Q: What does ML-r2SCAN give for a Ru₃Sb electrode on a-SiO₂ (remark: a learned potential made the glass)?
A: The unrelaxed W_sep is 0.1 J/m^2.

Task: estimate the ML-r2SCAN result for a Zr₃Mn electrode on a-ZrO₂ (remark: a learned potential made the glass).
Answer: unrelaxed W_sep 4.0 J/m^2

Task: estimate the ML-r2SCAN result for AlTa on amorphous Al2O3 with 4.5 O/nm² between them (remark: a learned potential made the glass).
Answer: unrelaxed W_sep 2.3 J/m^2

Task: estimate the ML-r2SCAN result for a WCr electrode on a-HfO₂, with 2 O/nm² at the interface (remark: a learned potential made the glass).
Answer: unrelaxed W_sep 3.0 J/m^2

Task: estimate the ML-r2SCAN result for crystalline Ta3HfN4 on amorphous Al2O3 (remark: a learned potential made the glass).
Answer: unrelaxed W_sep 1.0 J/m^2

Task: estimate the ML-r2SCAN result for a CoRu electrode on a-HfO₂, with 4.5 O/nm² at the interface (remark: a learned potential made the glass).
Answer: unrelaxed W_sep 2.3 J/m^2

Q: What does ML-r2SCAN give for an Ag₃Hf electrode on a-HfSiO₄, with 4.5 O/nm² at the interface (remark: a learned potential made the glass)?
A: The unrelaxed W_sep is 2.3 J/m^2.

Q: What does ML-r2SCAN give for a LuAl electrode on a-HfO₂ (remark: a learned potential made the glass)?
A: The unrelaxed W_sep is 3.4 J/m^2.

Q: What does ML-r2SCAN give for Ag3Zn on amorphous Al2O3 (remark: a learned potential made the glass)?
A: The unrelaxed W_sep is 0.6 J/m^2.

Task: estimate the ML-r2SCAN result for NbNi on amorphous Al2O3 (remark: a learned potential made the glass).
Answer: unrelaxed W_sep 2.2 J/m^2

Q: What does ML-r2SCAN give for a TaTc electrode on a-Al₂O₃ (remark: a learned potential made the glass)?
A: The unrelaxed W_sep is 2.6 J/m^2.

Q: What does ML-r2SCAN give for crystalline VWC2 on amorphous Al2O3 with 4.5 O/nm² between them (remark: a learned potential made the glass)?
A: The unrelaxed W_sep is 2.1 J/m^2.

Q: What does ML-r2SCAN give for a MoSc electrode on a-Al₂O₃ (remark: a learned potential made the glass)?
A: The unrelaxed W_sep is 3.8 J/m^2.

Task: estimate the ML-r2SCAN result for a largely disordered Ru₃Pt electrode on a-Al₂O₃ (remark: a learned potential made the glass).
Answer: unrelaxed W_sep 1.5 J/m^2

Task: estimate the ML-r2SCAN result for a W₃Pt electrode on a-ZrO₂ (remark: a learned potential made the glass).
Answer: unrelaxed W_sep 3.0 J/m^2

Q: What does ML-r2SCAN give for Mo3W on amorphous HfO2 with 2 O/nm² between them (remark: a learned potential made the glass)?
A: The unrelaxed W_sep is 3.0 J/m^2.

Task: estimate the ML-r2SCAN result for a Co₃Be electrode on a-SiO₂ (remark: a learned potential made the glass).
Answer: unrelaxed W_sep 1.3 J/m^2

Task: estimate the ML-r2SCAN result for MgSb on amorphous SiO2 (remark: a learned potential made the glass).
Answer: unrelaxed W_sep 0.9 J/m^2

Q: What does ML-r2SCAN give for a TiW electrode on a-ZrO₂ (remark: a learned potential made the glass)?
A: The unrelaxed W_sep is 4.1 J/m^2.

Task: estimate the ML-r2SCAN result for Ta3Zn on amorphous Al2O3 with 4.5 O/nm² between them (remark: a learned potential made the glass).
Answer: unrelaxed W_sep 2.4 J/m^2

Q: What does ML-r2SCAN give for LaMg on amorphous HfO2 with 7 O/nm² between them (remark: a learned potential made the glass)?
A: The unrelaxed W_sep is 3.3 J/m^2.

Task: estimate the ML-r2SCAN result for a WZn electrode on a-SiO₂ (remark: a learned potential made the glass).
Answer: unrelaxed W_sep 0.4 J/m^2

Q: What does ML-r2SCAN give for a crystalline Ti₃ZrN₄ electrode on a-HfO₂, with 4.5 O/nm² at the interface (remark: a learned potential made the glass)?
A: The unrelaxed W_sep is 4.6 J/m^2.

Task: estimate the ML-r2SCAN result for a largely disordered AuHf electrode on a-HfO₂ (remark: a learned potential made the glass).
Answer: unrelaxed W_sep 3.8 J/m^2

Task: estimate the ML-r2SCAN result for a crystalline NbAlN₂ electrode on a-ZrO₂ (remark: a learned potential made the glass).
Answer: unrelaxed W_sep 3.1 J/m^2

Task: estimate the ML-r2SCAN result for a crystalline HfPbC₂ electrode on a-HfSiO₄ (remark: a learned potential made the glass).
Answer: unrelaxed W_sep 0.8 J/m^2

Q: What does ML-r2SCAN give for a Ba₃Lu electrode on a-ZrO₂ (remark: a learned potential made the glass)?
A: The unrelaxed W_sep is 3.3 J/m^2.

Task: estimate the ML-r2SCAN result for a crystalline TaWN₂ electrode on a-ZrO₂ (remark: a learned potential made the glass).
Answer: unrelaxed W_sep 1.4 J/m^2

Q: What does ML-r2SCAN give for ScPb on amorphous ZrO2 (remark: a learned potential made the glass)?
A: The unrelaxed W_sep is 2.6 J/m^2.

Task: estimate the ML-r2SCAN result for an Au₃Pt electrode on a-ZrO₂ (remark: a learned potential made the glass).
Answer: unrelaxed W_sep 0.7 J/m^2

Task: estimate the ML-r2SCAN result for a crystalline AuSb electrode on a-ZrO₂ (remark: a learned potential made the glass).
Answer: unrelaxed W_sep 0.4 J/m^2

Task: estimate the ML-r2SCAN result for an Ag₃Cr electrode on a-HfO₂ (remark: a learned potential made the glass).
Answer: unrelaxed W_sep 1.0 J/m^2